Estimates for ideal, clean interfaces

estimated r²SCAN+rVV10 predicts that Ga(010) on Ni2B(101) (CuAl2 structure) (remark: this method has passed no lab check, and failed one on pairs that react) has a W_sep of 3.34 J m-2.
estimated r²SCAN+rVV10 predicts that Immm V₃B₄ (001) grown on P6₃/mmc MnAs (10-11) has a W_sep of 3.25 J m-2.